Learned estimates of DFT results for known or invented materials (not first-principles results)

Within ML-r²SCAN, As8C8Ge4Ta16Zn (P63/mmc) is found to have a shear elastic modulus of 96 GPa. Within ML-r²SCAN, Ba3MgO4 (Pmm2) is found to have a shear elastic modulus of 30.1 GPa. Ag8S2Se (C2/m) was studied in ML-r²SCAN, where its shear elastic modulus equals 13.0 GPa. Within ML-r²SCAN, TiPd5In2 (I4/mmm) is found to have a shear elastic modulus of 58 GPa. Within ML-r²SCAN, Bi2Cu2SbY2 (P-4m2) is found to have a shear elastic modulus of 37.7 GPa. Within ML-r²SCAN, Cd3FeO48P16Sn4 (P2) is found to have a shear elastic modulus of 21.6 GPa. Within ML-r²SCAN, Mn2FeCuNi2N2 (P3m1) is found to have a shear elastic modulus of 73 GPa. Within ML-r²SCAN, MgTaCuAs3O12 (Pm) is found to have a shear elastic modulus of 38.1 GPa. HLiO4Te (P21/c) was studied in ML-r²SCAN, where its shear elastic modulus equals 34.2 GPa. Within ML-r²SCAN, AgGa3Ge4Sr2 (P-4m2) is found to have a shear elastic modulus of 21.2 GPa. Within ML-r²SCAN+rVV10, Ge2MgSb2 (R-3m) is found to have a shear elastic modulus of 30.6 GPa. GeLi3S4Se4Te7Y7 (P-1) was studied in ML-r²SCAN+rVV10, where its shear elastic modulus equals 20.1 GPa.